Kr0.99W0.01 is known to have a room-temperature ML-estimated electron affinity χ of 0.16 eV.